Product: Ni2Sc0.25In0.75SbO6
ML-estimated highest phonon frequency: 22.2 THz
Product: Zn4N6O19
ML-estimated highest phonon frequency: 47.4 THz
Product: KSCO
ML-estimated highest phonon frequency: 50.4 THz
Product: CaRu0.58Pt0.42N3
ML-estimated highest phonon frequency: 34.0 THz
Product: RbRhC2
ML-estimated highest phonon frequency: 43.9 THz
Product: Ta4Ni3Se16
ML-estimated highest phonon frequency: 8.77 THz